ML-r2SCAN+rVV10 gives C22H16Br2O8 [P-1] a mh* of 6.6 mₑ. ML-r2SCAN+rVV10 predicts that Ag2SnTeSe2 [Imm2] has a mh* of 0.51 mₑ. ML-r2SCAN+rVV10 predicts that C17H17FO2 [P-1] has a mh* of 10.8 mₑ. ML-r2SCAN+rVV10 predicts that CaYAgSe2S [Cmcm] has a mh* of 0.85 mₑ. ML-r²SCAN gives HgRh2O4 [Fd-3m] a mh* of 3.9 mₑ. ML-r²SCAN predicts that Ag2PbSnSe4 [Ama2] has a mh* of 0.65 mₑ. ML-r2SCAN+rVV10 gives C19H12CoGa4O4 [Cc] a mh* of 16.7 mₑ. ML-r2SCAN+rVV10, averaged at 300 K gives Cs3HSe2O8 [C2/c] an avg. mh* of 18.0 mₑ. ML-r2SCAN+rVV10 predicts that Zr3H29C13N9O6 [Pnma] has a mh* of 4.6 mₑ. ML-r2SCAN+rVV10 predicts that Mg3SnTe2I4 [R-3m] has a mh* of 0.67 mₑ. ML-r2SCAN+rVV10, without spin-orbit coupling, averaged at 300 K, over all directions gives Sb5N15Cl12O8 [P-1] an avg. mh* of 12.2 mₑ. ML-r²SCAN predicts that K2CdP2H2 [I4/mmm] has a mh* of 0.88 mₑ.